Machine-learned estimates follow: all values approximate what the named method would give, and none is a calculation or measurement. Some random noise has been added.

Going by ML-estimated r2SCAN, the interface segregation energy (referenced to the dopant inside the semiconductor, negative if the best interface site attracts it) for an interface between Er2Pt (relaxed from COD 1524412) and Si(001) containing a single Au interstitial (remark: an idealized interface) should be -3.5 eV.
Estimated binding energy (energy released when two neutral defects form a neutral pair) for the 1NN complex of the O interstitial with P at a site normally held by Ge in SiGe (ML-estimated HSE06): about 0.4 eV.
ML-estimated r2SCAN+rVV10 relaxed work of adhesion for TaN-ended ε-Fe2N-type Ta2N(-12-11) covered first with O at a coverage of 1.57 ML and then with Sb(0001) (remark: this method has passed no lab check, and failed one on pairs that react): 0.5 J/m2.
Checked the ML-estimated HSE06 binding energy (drop in energy from two distant neutral defects to one neutral pair) for the 1NN complex of the Al-on-Ge substitution with a single H atom replacing Si in SiGe, ordered as zinc blende (the real alloy is random) and got 1.03 eV.
